A fitted model's guesses for possibly hypothetical materials (not first-principles results)

Q: What does ML-r2SCAN+rVV10 give for bilayer VRuSe₄ (remark: this method failed a lab check)?
A: The work of adhesion (Wad) is 0.376 J/m2.

Q: What does ML-r2SCAN+rVV10 give for bilayer Nb₃Cl₈ (remark: this method failed a lab check)?
A: The work of adhesion (Wad) is 0.232 J/m2.

Q: What does ML-r2SCAN+rVV10 give for bilayer PbTe₂ (remark: this method failed a lab check)?
A: The work of adhesion (Wad) is 0.375 J/m2.

Q: What does ML-r2SCAN+rVV10 give for bilayer TcSSe (remark: this method failed a lab check)?
A: The work of adhesion (Wad) is 0.339 J/m2.